Surrogate-model predictions for possibly hypothetical materials:

According to ML-DFT (r2SCAN), cubic AlGaMnPt [F-43m] has a B/G of 4.13.
According to ML-r2SCAN+U, monoclinic NbNpS₄ [Cm] has a θCW of 44 K.
At the ML-r2SCAN+rVV10 shifted to the HSE06 gap level, YInPo2 [R-3m] shows a refractive index for 589 nm light polarised normal to the c axis of 4.56.
According to ML-DFT (r2SCAN), tetragonal AlCaZr₃ [I4mm] has an imaginary part of the dielectric constant due to interband transitions at 5 eV of 5.78.
At the ML-hybrid DFT (HSE06) level, cubic Cu₃Se₆W [Pa-3] shows a birefringence Δn of 0.000.
At the ML-r2SCAN+rVV10 shifted to the HSE06 gap level, monoclinic ClH₁₉O₃Se₁₃ [P2₁] shows a direct absorption edge (α = 1 μm⁻¹) of 2.89 eV.
According to ML-hybrid DFT (HSE06), trigonal Ba₄CCa₃Sb₄ [P3] has an estimated smallest direct gap including spin–orbit coupling (SOC) of 1.00 eV.
At the ML-revTPSS level, Sc2TiAu3 [Immm] shows a net magnetic moment μ of 0.001 μB/atom.
At the ML-r2SCAN+U level, trigonal CuO₆RhSb [P312] shows an imaginary part of the dielectric constant due to interband transitions at 3 eV of 3.31.
According to ML-DFT (r2SCAN), SrPbMo2O8 [I-4m2] has a mean vibrational frequency of 336 cm⁻¹.
According to ML-DFT (r2SCAN), cubic C₄Ir₃Zr [Pm-3m] has a DOS at EF with SOC of 0.433 per eV per atom.
At the ML-r2SCAN+rVV10 level, Cu(111) bonded to BeO(11−20) (remark: this method failed a lab check) shows an adhesion work (no more than twice the surface energy of the metal) of 0.66 J/m^2.
According to ML-r2SCAN+rVV10, CuZn(110) bonded to LaScO₃(001) (remark: this method failed a lab check) has an adhesion work (no more than twice the surface energy of the metal) of 1.12 J/m^2.
At the ML-DFT (r2SCAN) level, orthorhombic AuIr₅Sc₆ [Cmmm] shows a DOS at EF with SOC of 0.365 per eV per atom.
According to ML-r2SCAN+rVV10, monoclinic BeK₄Li₄Se₁₀Ta₂ [Pc] has a valence-band separation Ev1 − Ev2 of 0.012 eV.
According to ML-DFT (r2SCAN), rhombohedral Hf₁₂Ni₅Y₂ [R-3m] has a reflectance (λ = 550 nm) of 53.4 %.
At the ML-DFT (r2SCAN) level, TaW4C [I4/mmm] shows a cohesive energy (E_coh) of 7.95 eV per atom.
According to ML-DFT (r2SCAN), tetragonal GeNb₂Ni₄P [I4₁/amd] has a cohesive energy (E_coh) of 5.35 eV per atom.
At the ML-DFT (r2SCAN) level, triclinic EuN₂O₂Sn₂ [P1] shows a longitudinal sound velocity of 4.97 km s⁻¹.
At the ML-DFT (r2SCAN) level, Ti3Rh4Sn [Pmmm] shows an imaginary part of the dielectric constant due to interband transitions at 3 eV of 24.1.
At the ML-r2SCAN+rVV10 level, CaMg2Br6 [P-31m] shows a volume per atom of 28.1 Å³ per atom.
At the ML-r2SCAN+rVV10 level, kesterite Ag₂GeSe₄Zn shows an atomisation energy per atom including spin-orbit effects of 3.19 eV per atom.
At the ML-hybrid DFT (HSE06) level, cubic ErPdSb [F-43m] (remark: 4f levels left out) shows a bandgap calculated with spin–orbit coupling (SOC) of 0.29 eV.
At the ML-DFT (r2SCAN) level, monoclinic KMgO₆WY [P2₁] shows a vibrational free energy at 1000 K of -218 meV/atom.